Values estimated by a neural network for materials that may not exist (not first-principles results)

With ML-r2SCAN+rVV10 with HSE06 band edges, we obtain for a tetragonal BaO2(001)/tetragonal TeO2(101) heterostructure a hole barrier from the film into the substrate of 1.15 eV. Calculations on a β-BaCu4S3(010)/cubic Si(100) heterostructure, lattice match 3 with ML-r2SCAN+rVV10 with HSE06 band edges yield a hole barrier from the film into the substrate of -0.14 eV. With ML-r2SCAN+rVV10 with HSE06 band edges, we obtain for a cubic CsPbF3(100)/cubic BaTe(100) heterostructure a hole barrier from the film into the substrate of -1.25 eV. Calculations on an orthorhombic YF3(111)/orthorhombic Gd3NbO7(111) heterostructure with ML-r2SCAN+rVV10 with HSE06 band edges (remark: 4f levels left out) yield a hole barrier from the film into the substrate of -3.38 eV. Calculations on a rhombohedral RbLuSe2(10-14)/hexagonal MoSe2(0001) heterostructure with ML-r2SCAN+rVV10 with HSE06 band edges yield a hole barrier from the film into the substrate of 0.38 eV. With ML-r2SCAN+rVV10 with HSE06 band edges, we obtain for a trigonal La2O2S(0001)/hexagonal ZnO(0001)B heterostructure, lattice match 2 a hole barrier from the film into the substrate of 0.71 eV. With ML-r2SCAN+rVV10 with HSE06 band edges, we obtain for a cubic CdS(110)/orthorhombic Zn2SnO4(001) [spinel (100)] heterostructure a hole barrier from the film into the substrate of 0.74 eV. Calculations on a 4H-CdBr2(0001) [4H polytype]/orthorhombic InI(001) heterostructure with ML-r2SCAN+rVV10 with HSE06 band edges yield a hole barrier from the film into the substrate of -3.02 eV. Calculations on I4/mmm Bi2O2Se(103) on P6222 CrSi2(10-10) with ML-r2SCAN+rVV10 with HSE06 band edges yield a hole barrier from the film into the substrate of -1.07 eV. Calculations on a rhombohedral CuAlO2(01-12)/tetragonal InGaAs2(112) [zincblende (110)] heterostructure with ML-r2SCAN+rVV10 with HSE06 band edges yield a hole barrier from the film into the substrate of -1.17 eV. Calculations on Pnnm RuP2(001) on P-6m2 InSe(0001) with ML-r2SCAN+rVV10 with HSE06 band edges yield a hole barrier from the film into the substrate of 0.42 eV. With ML-r2SCAN+rVV10 with HSE06 band edges, we obtain for a trigonal AgScSe2(0001)/trigonal Ag2BaS2(0001) heterostructure a hole barrier from the film into the substrate of 0.81 eV. With ML-r2SCAN+rVV10 with HSE06 band edges, we obtain for a rhombohedral RbNdS2(10-14)/cubic SrZrO3(110) heterostructure (remark: 4f levels left out) a hole barrier from the film into the substrate of 1.60 eV. With ML-r2SCAN+rVV10 with HSE06 band edges, we obtain for an orthorhombic BaPbO3(001)/P-AuBr(001) heterostructure a hole barrier from the film into the substrate of -0.49 eV. With ML-r2SCAN+rVV10 with HSE06 band edges, we obtain for an orthorhombic RuAs2(101)/monoclinic V2O5(001) heterostructure a hole barrier from the film into the substrate of 2.09 eV. Calculations on a γ-Li3PO4(101)/trigonal CaZn2As2(0001) heterostructure, lattice match 2 with ML-r2SCAN+rVV10 with HSE06 band edges yield a hole barrier from the film into the substrate of -4.24 eV.